Calculated results with some random noise added

According to approximate HSE06, the 1NN complex of the O monovacancy with an extra H atom between lattice sites in sinoite (Si2N2O) has a binding energy (positive if they attract) (v_O(-1) + H_i(-1) → v_O–H_i(-2)) of 0.04 eV. At the approximate HSE06 level, Bi on the Si site paired with an extra, interstitial H atom in silicon shows a binding energy (positive if they attract) (Fermi level at mid-gap) of 0.98 eV. At the approximate HSE06 level, the C-on-O substitution directly beside a single Ti atom replacing Hf in ferroelectric orthorhombic HfO2 shows a binding energy (positive if they attract) (between neutral defects) of 1.64 eV. According to approximate HSE06, the H interstitial in the first coordination shell of a single H interstitial in zincite (ZnO) has a binding energy of the complex formed via H_i(+1) + H_i(+1) + 2 e⁻ → H_i–H_i(0) of 0.14 eV. At the approximate HSE06 level, the first-neighbour pair formed by Ga substituting for Si and the H_i defect in zinc-blende SiGe (space group F-43m) (an ordered alloy) shows a binding energy (positive if they attract) (Ga_Si(-1) + H_i(-1) → Ga_Si–H_i(-2)) of -0.33 eV. According to approximate HSE06, oxygen replacing a carbon atom beside nitrogen on the carbon site in cubic diamond (C) has an energy lowering upon pairing, N_C(+1) + O_C(0) → N_C–O_C(+1) of 3.39 eV. At the approximate HSE06 level, substitutional carbon on the silicon sublattice next to a fluorine interstitial in 4H-SiC (remark: the host may rearrange around C_Si–F_i(+1); C_Si–F_i can rearrange into a lower defect) shows a reaction energy gain for C_Si(0) + F_i(+1) → C_Si–F_i(+1) of 1.17 eV. At the approximate HSE06 level, Y on the Zr sublattice with a single C atom replacing O as its nearest neighbour in m-ZrO2 (remark: the host may rearrange around C_O(+4)) shows a binding energy (positive if they attract) (C_O(+4) + Y_Zr(-1) → C_O–Y_Zr(+3)) of 1.79 eV. According to approximate HSE06, substitutional F on the O sublattice next to a Ga vacancy in β-Ga2O3 (remark: v_Ga can rearrange into a lower defect) has a binding energy of the -2 complex of 2.51 eV. At the approximate HSE06 level, a complex of C substituting for Al and an O_i interstitial in α-Al2O3 (space group R-3c) shows a binding energy of the -1 complex of 3.77 eV.